Estimates from a network trained on simulations for materials that may not exist.

Formula; Symmetry; Theory; ρλ [×10⁻¹⁶ Ω m²]
Hf₃V₈Cu; R3m; ML-r2SCAN meta-GGA; 17.5
Y3ZnAl; Cmcm; ML-r2SCAN+rVV10; 32.1
Pd3Au2; I4/mmm; ML-r2SCAN meta-GGA; 8.9
ZrTa₃B₄; Pmm2; ML-r2SCAN meta-GGA; 19.4
ScTa₅C₅; C2/m; ML-r2SCAN meta-GGA; 18.7
LaZnO₂; P4/mmm; ML-r2SCAN meta-GGA; 29.2
Pd₂AuGe; R3̄m; ML-r2SCAN meta-GGA; 10.1
Ca₃LaSc₃Te₈; P1̄; ML-r2SCAN+rVV10; 35.0
EuLa₂Se₄; P2/m; ML-r2SCAN+rVV10; 434
Zr₂Ni₃Si; P2; ML-r2SCAN meta-GGA; 19.8
La₂MgZrS₅; C2/m; ML-r2SCAN meta-GGA; 50.8
MgPd₁₂Pt₄Au₃; P3m1; ML-r2SCAN meta-GGA; 9.4
TiCu₂Au₃; P4/mmm; ML-r2SCAN meta-GGA; 10.4
TiFeMoAl; P4mm; ML-r2SCAN meta-GGA; 16.7
SrIr₂Sn₁₀; Cmcm; ML-r2SCAN meta-GGA; 38.5
Y₂MgPt₅B₂; P4/mbm; ML-r2SCAN meta-GGA; 17.9